ML estimates (not simulated directly).

KNa2(OH)3 (P21/m, #11)
functional: ML-r2SCAN+rVV10 shifted to the HSE06 gap
onset of direct absorption at 10 per μm: 6.75 eV

Cs2TeS4 (C2/m, #12)
functional: ML-r2SCAN+rVV10 shifted to the HSE06 gap
onset of direct absorption at 10 per μm: 2.82 eV

KNaSO3 (C2/m, #12)
functional: ML-r2SCAN shifted to the HSE06 gap
onset of direct absorption at 10 per μm: 6.81 eV

EuAl2As2O7 (R32, #155)
functional: ML-r2SCAN shifted to the HSE06 gap
onset of direct absorption at 10 per μm: 4.03 eV

Bi3InSe6 (P21/m, #11)
functional: ML-r2SCAN shifted to the HSE06 gap with spin–orbit coupling
onset of direct absorption at 10 per μm: 1.48 eV

Sn5S2(PS4)2 (P-1, #2)
functional: ML-r2SCAN shifted to the HSE06 gap
onset of direct absorption at 10 per μm: 2.86 eV

CsAuBr4 (C2/c, #15)
functional: ML-r2SCAN+rVV10 shifted to the HSE06 gap
onset of direct absorption at 10 per μm: 2.51 eV

Na3Ca2NpSe6 (C2/m, #12)
functional: ML-r2SCAN+rVV10 shifted to the HSE06 gap
onset of direct absorption at 10 per μm: 1.91 eV

KNa7Sn2O7 (P21/c, #14)
functional: ML-r2SCAN shifted to the HSE06 gap
onset of direct absorption at 10 per μm: 3.49 eV

Mn14NiCoO16 (Pmmm)
functional: ML-r2SCAN+U shifted to the HSE06 gap
onset of direct absorption at 10 per μm: 3.74 eV

LiSrGaAl2N4 (P42/m, #84)
functional: ML-r2SCAN+rVV10 shifted to the HSE06 gap
onset of direct absorption at 10 per μm: 5.00 eV

F5Sb2 (C2/c, #15)
functional: ML-r2SCAN+rVV10 shifted to the HSE06 gap
onset of direct absorption at 10 per μm: 4.71 eV